These calculated values have been blurred a little, so none is exact

compound & space group & system & method & remark & result \\
\hline
wurtzite GaN & - & extra, interstitial H atom beside a S atom occupying a N site & approximate HSE06 & - & binding energy (positive if they attract) (between neutral defects) 1.22 eV \\
rutile TiO2 & P42/mnm & nearest-neighbor pair of the Ti vacancy and a F_O substitution & approximate HSE06 & sensitive to the host's soft mode; the host may rearrange around F_O–v_Ti(+1); F_O–v_Ti can rearrange into a lower defect & ε(+1/-3) measured down from the conduction band edge 2.52 eV \\
α-Al2O3 & - & La_Al substitution paired with interstitial Cu & approximate HSE06 & La_Al–Cu_i(+4) may not be converged & charge-conserving binding energy for La_Al(+1) + Cu_i(+3) → La_Al–Cu_i(+4) -0.29 eV \\
La2O3 & P-3m1 & migration of interstitial boron, hexagonal, charge +3 & approximate r2SCAN & The lowest form's or the saddle's largest moves, in the smaller cell and then in HSE06, add up to over 0.8 Å, so HSE06's value is less sure & diffusion barrier (within the (0 0 1) plane) 0.8 eV \\
α-quartz SiO2 & - & nearest-neighbor pair of P on the Si site and a P_Si substitution & approximate HSE06 & the host may rearrange around P_Si–P_Si(0) & neutral complex dissociation energy 3.25 eV \\
β-Ga2O3 & - & Al on Ga's site next to Fe on Ga's site & approximate HSE06 & - & pair binding energy at total charge 0 0.39 eV \\
HfZrO4 & Pc & lanthanum at a hafnium site next to a Ta_Hf substitution, an ordered alloy & approximate HSE06 & - & binding energy (positive if they attract) (La_Hf(-1) + Ta_Hf(-1) → La_Hf–Ta_Hf(-2)) 0.25 eV \\
m-ZrO2 & - & complex of Ga replacing a Zr atom and Si in place of one Zr atom & approximate HSE06 & the host may rearrange around Ga_Zr–Si_Zr(+1); the host may rearrange around Ga_Zr–Si_Zr(+2) & thermodynamic +2/+1 level above the valence band 0.35 eV \\
zinc-blende GaAs & - & interstitial H & approximate HSE06 & - & +1/-1 level below the conduction band minimum 0.05 eV \\
bulk hexagonal BN & - & interstitial H beside a missing N atom & approximate HSE06 & - & position of the 0/-1 level above the VBM 4.8 eV \\
wurtzite ZnO & - & complex of a Li atom occupying a Zn site and a vacancy on the O site & approximate HSE06 & Li_Zn probably holds its hole too weakly here & energy lowering upon pairing, Li_Zn(-1) + v_O(0) → Li_Zn–v_O(-1) 0.01 eV \\
α-quartz GeO2 & - & P on Ge's site next to interstitial H & approximate HSE06 & the host may rearrange around P_Ge–H_i(0); the host may rearrange around H_i(-1) & complex binding energy for total charge 0 0.74 eV \\
beta-Si3N4 & P63/m & one Hf atom in place of a host Si atom directly beside a vacancy left by a missing N atom & approximate HSE06 & - & binding energy (positive if they attract) (Hf_Si(-1) + v_N(-2) → Hf_Si–v_N(-3)) 1.91 eV \\
zinc-blende SiGe & F-43m & nearest-neighbour configuration of a vacancy left by a missing Si atom and one O atom in an interstitial position, an ordered alloy & approximate HSE06 & v_Si–O_i(-1) can rearrange into a lower defect & pair binding energy (v_Si(-1) + O_i(0) → v_Si–O_i(-1)) 1.14 eV \\
MgO & Fm-3m & N_O-Ti_Mg pair & approximate HSE06 & - & thermodynamic charge transition level (+2/+1) from the valence band 0.55 eV \\
W & Im-3m & Mn_W–V_W complex, bcc & approximate r2SCAN & - & migration energy (in all three dimensions) 1.88 eV \\